Machine-learning estimates, not calculations

{"compound": "hexagonal silicon carbide", "space_group": "P6_3mc", "system": "Ti_i migration, 4H, neutral", "method": "surrogate DFT-HSE06", "migration barrier [eV]": 2.69}
{"compound": "2H-WSe2", "space_group": "P63/mmc", "system": "Sc on W's site next to interstitial Cl", "method": "surrogate DFT-HSE06", "remark": "shallow levels aren't counted", "transition level below conduction band (0/-1) [eV]": 1.13}
{"compound": "cubic scandia", "system": "defect pair of magnesium on the scandium site and lithium on the scandium site (Mg_Sc–Li_Sc)", "method": "ML-estimated DFT-HSE06", "binding energy (positive if they attract) (Fermi level at the conduction band's bottom) [eV]": -0.41}
{"compound": "monoclinic IGZO", "space_group": "P2/m", "system": "defect pair of selenium on the oxygen site and cadmium on the zinc site (Se_O–Cd_Zn), an ordered alloy", "method": "ML-DFT-HSE06", "binding energy (positive if they attract) (between neutral defects) [eV]": 0.02}
{"compound": "ZrO2", "space_group": "P42/nmc", "system": "Na migration by the interstitial mechanism, tetragonal, charge +1", "method": "ML-predicted DFT-r2SCAN", "migration barrier [eV]": 2.03}
{"compound": "cubic copper(I) oxide", "space_group": "Pn-3m", "system": "Ti_i migration, cuprite, +2 charge state", "method": "ML-predicted DFT-HSE06", "migration barrier [eV]": 0.48}
{"compound": "α-quartz silicon dioxide", "space_group": "P3_221", "system": "defect pair of a silicon monovacancy and magnesium on the silicon site (V_Si–Mg_Si)", "method": "ML-predicted DFT-HSE06", "remark": "shallow levels aren't counted", "transition level above valence band (+1/0) [eV]": 1.05}
{"compound": "2H-MoS2", "space_group": "P63/mmc", "system": "Ba on Mo's site next to O on S's site", "method": "ML-DFT-HSE06", "binding energy (positive if they attract) (between neutral defects) [eV]": 1.27}